triclinic C₁₃H₂₀BNO₂ (space group No. 2) was studied in ML-r²SCAN, where its optical dielectric constant equals 2.62.
the SrHfO₃/KNb₀.₇₅Ta₀.₂₅O₃ heterojunction, coherently strained to (001)-oriented KNbO₃ was studied in an ML model of a dielectric-dependent hybrid with spin–orbit coupling (remark: this method failed a lab check), where its conduction band lineup (second layer measured from the first layer) equals -2.97 eV.
TiN(001) deposited on BaSO₄(100) was studied in ML-r2SCAN+rVV10 (remark: this method failed a lab check), where its work of separation equals 0.57 J/m2.
amorphous Ga–As–S (15 at.% Ga, 17 at.% As and 68 at.% S) was studied in ML-r2SCAN with HSE06's shift (remark: a learned potential made the glass; this method failed a lab check), where its estimated Tauc gap energy ET equals 2.04 eV.
Within ML-r2SCAN with HSE06 band edges, an Al-on-Mg substitution in tetragonal MgSiP₂ (magnesium silicon phosphide) (space group No. 122) (remark: further charges may be stable) is found to have an E(1+/0) - E_VBM of 1.95 eV.
cubic Sr₃Ir₄Ge₄ (strontium iridium germanide) (space group No. 221) was studied in ML-r²SCAN, where its ωp equals 2.85 eV.
a film of Pt₃Ge₂(100) on AcOBr(001) was studied in ML-r2SCAN+rVV10 with HSE06 band edges (remark: this method failed a lab check), where its n-type SBH equals 2.19 eV.
orthorhombic Zr₂Te₃SeI₂F₂ (space group No. 64) was studied in ML-r2SCAN+rVV10, where its estimated Eg equals 0.48 eV.
Within ML-r²SCAN, Al₂O₃ with a MgSb overlayer (remark: a learned potential made the glass; this method failed a lab check) is found to have a metal gate effective work function of 3.61 eV.
O diffusion via vacancies in tetragonal Sr₃Ga₂O₆ (strontium gallium oxide) (space group No. 139) (ion charge: -2, path: the easiest) was studied in ML-r2SCAN on a learned potential's paths, where its activation energy for migration equals 0.61 eV.
Within ML-r2SCAN+rVV10 with HSE06 band edges, a film of Fe₃Si(111) on LaYO₃(100) (remark: this method failed a lab check) is found to have an n-type SBH of 2.46 eV.
tetragonal Mg₃Nb₁₅SnGe (magnesium niobium tin germanide) (space group No. 83) was studied in ML-r²SCAN, where its heat of formation equals -0.04 eV atom⁻¹.